Surrogate-model predictions

estimated r2SCAN+rVV10 run on tetragonal BAsO₄ (100) on a tetragonal AgYTe₂ (101) substrate finished: work of separation = 0.9 J/m^2